Values estimated by a neural network for materials that may not exist

[ML-r²SCAN+U] Ba2RbFeS6 [Fm-3m]: current spin polarization = 91 %
[ML-r2SCAN meta-GGA] Mn2Ni3Sb [Cmmm]: current spin polarization = 56 %
[ML-r2SCAN meta-GGA] MnBe3 [C2]: current spin polarization = 16 %
[ML-r2SCAN meta-GGA] Zn3Fe3Ni12AgPd5 [P4/nmm]: current spin polarization = 68 %
[ML-r2SCAN meta-GGA] Ba2Y14Zn14IrPd [Amm2]: current spin polarization = -1 %
[ML-r2SCAN meta-GGA] Ca18Mg3Zn2Ir15 [Amm2]: current spin polarization = 2 %
[ML-r2SCAN meta-GGA] CeVONb2 [C2/m]: current spin polarization = -19 %
[ML-r2SCAN meta-GGA] LiTi2MnTe5 [R3]: current spin polarization = 88 %